Machine-learning estimates, not calculations

Crystal & Space group & Case & Theory & Remark & Result \\
\hline
hafnium oxide (HfO$_2$) & Pca2$_1$ & Mg substituting for Hf next to Sn substituting for Hf (MgHf–SnHf) & ML-estimated HSE06 hybrid DFT & shallow levels aren't counted & (0/2-) charge transition level above the VBM 1.29 eV \\
wurtzite GaN & P63mc & In on Ga's site next to a vacancy of N & ML-HSE06 hybrid DFT & shallow levels aren't counted & (2+/+) charge transition level above the VBM 0.21 eV \\
theta-alumina & - & Be substituting for Al next to F substituting for O (BeAl–FO) & estimated HSE06 hybrid DFT & - & pairing energy (positive = bound) for Fermi energy at the valence band edge 0.01 eV \\
alpha-quartz SiO2 & P3221 & interstitial H next to interstitial Li & ML-HSE06 hybrid DFT & - & pairing energy (positive = bound) for (H$_\text{i}$-Li$_\text{i}$)$^{••}$ formed from H$_\text{i}^{•}$ + Li$_\text{i}^{•}$ -1.15 eV \\
wurtzite zinc oxide & - & Li substituting for Zn next to a Be interstitial (Li$_\text{Zn}$–Be$_\text{i}$) & ML-estimated HSE06 hybrid DFT & - & pairing energy (positive = bound) for Fermi energy at mid-gap 1.87 eV \\
3C-silicon carbide & F$\bar{4}$3m & diffusion of interstitial N, 2- charge state & estimated r2SCAN meta-GGA & - & migration barrier 2.2 eV \\
AlN & P63mc & Fe migration by the interstitial mechanism, wurtzite, charge +3 & ML-predicted r2SCAN meta-GGA & - & migration barrier 2.09 eV \\
diamond cubic silicon & Fd$\bar{3}$m & substitutional Ca dopant next to a substitutional Te dopant (CaSi–TeSi) & estimated HSE06 hybrid DFT & - & pairing energy (positive = bound) for neutral defects 2.61 eV \\
monoclinic zirconia & - & Ba substituting for Zr next to Ta substituting for Zr (BaZr–TaZr) & surrogate HSE06 hybrid DFT & - & pairing energy (positive = bound) for Fermi level at the host's own trapped hole's level -0.1 eV \\
hexagonal boron nitride & - & P substituting for B next to a Co interstitial (P$_\text{B}$–Co$_\text{i}$) & surrogate HSE06 hybrid DFT & shallow levels aren't counted & (+/0) charge transition level above the VBM 3.17 eV \\
bcc niobium & Im$\bar{3}$m & diffusion of Nb-site B via Nb vacancies & estimated r2SCAN meta-GGA & - & migration barrier 1.2 eV \\
2H-MoS2 & P63/mmc & Sr on Mo's site next to Y on Mo's site & ML-HSE06 hybrid DFT & - & pairing energy (positive = bound) for (Sr$_\text{Mo}$-Y$_\text{Mo}$)′′′ formed from Sr$_\text{Mo}$′′ + Y$_\text{Mo}$′ -0.36 eV \\
HZO (HfZrO$_4$) & Pc & Y substituting for Hf next to an O interstitial (Y$_\text{Hf}$–O$_\text{i}$), ordered alloy structure & ML-estimated HSE06 hybrid DFT & shallow levels aren't counted & (2+/+) charge transition level above the VBM 0.57 eV \\
cubic yttrium oxide & Ia$\bar{3}$ & Ca substituting for Y next to W substituting for Y (CaY–WY) & ML-predicted HSE06 hybrid DFT & - & pairing energy (positive = bound) for (Ca$_\text{Y}$-W$_\text{Y}$)′′ formed from Ca$_\text{Y}$′ + W$_\text{Y}$′ -0.09 eV \\
bixbyite indium oxide & Ia$\bar{3}$ & diffusion of interstitial W, 1+ charge state & surrogate r2SCAN meta-GGA & - & migration barrier 1.51 eV \\
hexagonal lanthanum oxide & P$\bar{3}$m1 & diffusion of La-site Cu via La vacancies, 5- charge state & ML-r2SCAN meta-GGA & - & migration barrier 1.31 eV \\